{"formula": "Y4Pd2InGe4", "sg": "C2/m", "xc": "ML-DFT-r2SCAN", "B_0 [GPa]": 95}
{"formula": "SrHfS3", "sg": "R3c", "xc": "ML-DFT-r2SCAN", "B_0 [GPa]": 74}